## rhombohedral Al₆Zn₆CoNi₉C (R-3m)
ML-r2SCAN, quasi-harmonic to first order results
direction-averaged linear expansion coefficient αL(300 K) computed with the r2SCAN functional: 12.8 ppm/K

## tetragonal CsCo₂P₂ (I4/mmm)
ML-r2SCAN, quasi-harmonic to first order results
direction-averaged linear expansion coefficient αL(300 K) computed with the r2SCAN functional: 14.6 ppm/K

## hexagonal TiRu₇ (P-6m2)
ML-r²SCAN results
orientation-averaged linear expansion coefficient α(300 K): 7.2 ppm/K

## hexagonal Ti₄ZnPN₂ (P-6m2)
ML-r2SCAN, quasi-harmonic to first order results
direction-averaged linear expansion coefficient αL(300 K) computed with the r2SCAN functional: 8.4 ppm/K

## hexagonal Mn₃Al (P6₃/mmc)
ML-r²SCAN results
orientation-averaged linear expansion coefficient α(300 K): 14.2 ppm/K

## MgZrRh (Pnma)
ML-r2SCAN, quasi-harmonic to first order results
direction-averaged linear expansion coefficient αL(300 K) computed with the r2SCAN functional: 10.3 ppm/K

## orthorhombic Na₂GeP₂ (Ibam)
ML-r2SCAN, quasi-harmonic to first order results
direction-averaged linear expansion coefficient αL(300 K) computed with the r2SCAN functional: 25.3 ppm/K

## tetragonal Zr₂Cu
ML-r2SCAN, quasi-harmonic to first order results
direction-averaged linear expansion coefficient αL(300 K) computed with the r2SCAN functional: 8.8 ppm/K

## FeRuSi (P-62m)
ML-r2SCAN, quasi-harmonic to first order results
direction-averaged linear expansion coefficient αL(300 K) computed with the r2SCAN functional: 9.1 ppm/K

## hexagonal Na₂LiP (P6₃/mmc)
ML-r²SCAN results
orientation-averaged linear expansion coefficient α(300 K): 29.4 ppm/K

## FeIr4Al5 (P4/mmm)
ML-r2SCAN, quasi-harmonic to first order results
direction-averaged linear expansion coefficient αL(300 K) computed with the r2SCAN functional: 7.6 ppm/K

## monoclinic Pr₂Th₂C₃ (C2/c)
ML-r2SCAN, quasi-harmonic to first order results
direction-averaged linear expansion coefficient αL(300 K) computed with the r2SCAN functional: 7.4 ppm/K